Output of a DFT surrogate for known or invented materials (not simulated directly).

## Ge3 S1 Se2 [P3m1, no. 156], (0001) face
ML-r2SCAN+rVV10 results
ionization potential: 4.81 eV

## Sc3Zn2CuBi3Te12 [Cm]
ML-HSE06 hybrid DFT results
estimated band gap: 0.00 eV

## Ta2Ti16B3H25O11 [P4mm]
ML-r2SCAN+rVV10 results
energy of formation: -1.36 eV per atom

## Be23 N22 Si5 [Pmm2, no. 25], (001) face, from the bulk band edges
ML-r2SCAN meta-GGA results
ionization potential: 5.09 eV

## melt-quenched amorphous Sb<sub>43</sub>Ge<sub>19</sub>Te<sub>18</sub>Se<sub>20</sub>
ML-r2SCAN meta-GGA results
remark: a learned potential made the glass
static dielectric constant: 35.4

## As4 Ba3 Si2 [C2/c, no. 15], (100) face, from the bulk band edges
ML-r2SCAN meta-GGA results
ionization potential: 3.35 eV

## Au2 P1 Ru1 Te4 [I-4, no. 82], (312) face
ML-r2SCAN+rVV10 results
surface energy: 0.42 J/m²

## MgSe<sub>1−x</sub>Te<sub>x</sub> (x = 0.9375)/Zn<sub>x</sub>Mg<sub>1−x</sub>Te (x = 0.0625) heterojunction grown on CdTe(001)
ML-HSE06+SOC results
remark: this method failed a lab check
electron barrier from the first layer into the second: 0.01 eV

## Hf10 Mo2 Rh1 Si1 [P4/mmm, no. 123]
ML-r2SCAN meta-GGA results
shear modulus: 54 GPa

## Im-3m Cs(100) on Fm-3m BaSe(100)
ML-r2SCAN+rVV10 with HSE06 band edges results
remark: this method failed a lab check
electron barrier: -0.03 eV

## YB<sub>12</sub>/CdTe(001)
ML-r2SCAN meta-GGA results
interface energy: 1.64 J/m²

## Al2IrO5 [P-1]
ML-PBE0 results
remark: without LO-TO splitting
top optical phonon: 817 cm⁻¹

## SrCaP2 [P-62m], Se on P's site
ML-r2SCAN+rVV10 with HSE06 band edges results
remark: further charges may be stable
transition level above valence band (0/-1): 0.39 eV

## YMoS3 [R-3], Y on Mo's site
ML-r2SCAN+rVV10 with HSE06 band edges results
remark: further charges may be stable
transition level above valence band (+1/0): 0.36 eV

## CuCo4GaS8 [F-43m], (100) surface, from the bulk band edges
ML-r2SCAN+rVV10 results
ionization potential: 5.66 eV

## CaSi(BO3)2 [R-3], Mn on Ca's site
ML-r2SCAN with HSE06 band edges results
remark: further charges may be stable
transition level above valence band (+1/0): 2.20 eV

## Bi1 Na6 Nb13 O37 [P2<sub>1</sub>/c, no. 14]
ML-r2SCAN+rVV10 results
energy of formation: -2.81 eV per atom

## CsK4Br5 [Immm]
ML-r2SCAN+rVV10 results
estimated band gap: 4.89 eV

## Na1 O3 Ru1 [R-3, no. 148]
ML-r2SCAN meta-GGA results
mean electron mass: 10.5 electron masses

## amorphous Ta74Si26 oxide
an ML model of a learned potential results
density: 5.43 g/cm³

## film of largely disordered Cr<sub>3</sub>Ca on a-HfO<sub>2</sub>
ML-r2SCAN meta-GGA results
remark: a learned potential made the glass
unrelaxed work of separation: 3.82 J/m²

## film of hexagonal TaSi<sub>2</sub>(10-10) on rhombohedral B<sub>6</sub>P(10-11)
ML-r2SCAN+rVV10 with HSE06 band edges results
remark: this method failed a lab check
electron barrier: 1.45 eV

## film of crystalline Ga<sub>3</sub>W on a-ZrO<sub>2</sub>
ML-r2SCAN meta-GGA results
remark: a learned potential made the glass; this method failed a lab check
effective work function: 3.96 eV

## Fe3 Ga1 S2 [P6<sub>3</sub>/mmc, no. 194]
ML-r2SCAN meta-GGA results
energy of formation: -0.30 eV per atom